Crystal; Symmetry; Method; Remark; Result
amorphous GaGeSiSe (atomic ratio Ga:Ge:Si:Se = 5:40:17:38); -; ML-HSE; a learned potential made the glass; estimated gap without tail states 1.78 eV
(112̄1) RuPoBr₆ surface; P3̄1m; ML-r2SCAN+rVV10; -; surface energy 0.23 J/m²